crystal  space group  system  method  remark  result
TaC (100)–single-layer MoSSe (Se side down) interface  -  -  ML-r2SCAN+rVV10  -  Wad (unrelaxed) 0.64 J/m^2
In0.25Ga0.75As0.6875Sb0.3125/Al0.5Ga0.5As0.375Sb0.625 interface grown on In0.25Al0.75As(001)  -  -  ML-HSE06+SOC  this method failed a lab check  barrier height for holes going from In0.25Ga0.75As0.6875Sb0.3125 to Al0.5Ga0.5As0.375Sb0.625 0.00 eV
Mg3Te2Se  Cmc2_1  neutral Se monovacancy, Se-rich growth conditions  ML-r2SCAN+rVV10  -  formation enthalpy 4.49 eV
Ca-Ag-Al compound CaAg2Al3  P6/mmm  -  ML-r2SCAN meta-GGA  -  modulus of rigidity 52 GPa
interface between YZn and GaP (110)  -  -  ML-r2SCAN meta-GGA  -  γ_int -1.29 J/m^2
Al-Pd-Cu compound Al6PdCu3  P2_1/m  -  ML-r2SCAN meta-GGA  -  formation enthalpy -0.28 eV/atom
spinel Mg2SiO4  -  native O interstitial, at the defect's most favorable μ limit  ML-r2SCAN with HSE06 band edges  further charges may be stable  ΔHf (EF = E_VBM + Eg/2) 4.42 eV
Mo3W/amorphous HfO2, interfacial oxygen 2 nm⁻²  -  -  ML-r2SCAN meta-GGA  a learned potential made the glass; this method failed a lab check  eWF 4.01 eV
a-In2O3–SiO2–Al2O3–SnO2 (23.3 mol% In2O3, 42.5 mol% SiO2, 13.7 mol% Al2O3, 20.5 mol% SnO2)  -  -  ML-r2SCAN+rVV10  a learned potential made the glass  E-modulus 100 GPa
BaCd/amorphous Al2O3  -  -  ML-r2SCAN meta-GGA  a learned potential made the glass; this method failed a lab check  eWF 3.27 eV
SrFe4Si3O13  P6_3  -  ML-r2SCAN meta-GGA  -  hole effective mass 6.1 mₑ
Ni-Co compound Ni5Co  Cmmm  (031) surface plane  ML-r2SCAN meta-GGA  -  vacuum work function 4.72 eV
Dy3ScBeIn7Ag2Te3  P6_3  -  ML-r2SCAN+rVV10  4f levels left out  predicted Eg 0.00 eV
strontium tin selenide Sr2SnSe3  C2/c  -  ML-r2SCAN+rVV10  -  formation enthalpy -1.71 eV/atom
Ca3Ir2Ga2  Pbcm  -  ML-r2SCAN meta-GGA  -  ħω_p 2.04 eV
Ba3SrTeS3  R-3m  interchange of one Te atom and one Sr atom, charge: 0  ML-r2SCAN meta-GGA  -  swap energy ΔE_swap for two nearby atoms 6.46 eV
sodium zinc germanide Na2ZnGe  F-43m  -  ML-HSE06 hybrid DFT  -  optical dielectric constant 20.9
La(O2)(PO4)  P2_1/c  -  ML-HSE06 hybrid DFT  -  predicted Eg 4.56 eV
crystalline Nb3Pd/amorphous SiO2  -  -  ML-r2SCAN meta-GGA  a learned potential made the glass  W_sep (unrelaxed) 2.03 J/m^2
Ir (111)/Ta-terminated CuAl2-structured Ta2B (001)  -  -  ML-r2SCAN+rVV10  this method failed a lab check  work of separation (WoS) 6.30 J/m^2
Sr2MoO5  Pna21  -  ML-r2SCAN meta-GGA  -  average linear thermal expansion coefficient at 300 K 13.1 ×10⁻⁶ K⁻¹
vanadium ruthenium germanide VRuGe  P-3m1  (10-11) surface plane  ML-RPBE  -  energy of adsorption of HCOO (GGA-RPBE) -1.90 eV
interface between TaGe2 and 6H-SiC (000-1)  -  -  ML-r2SCAN with HSE06 band edges  this method failed a lab check  ΦBn 1.61 eV
Sc-Fe-Ni-Ga compound Sc2FeNiGa4  Amm2  -  ML-r2SCAN meta-GGA  -  ħω_p 2.83 eV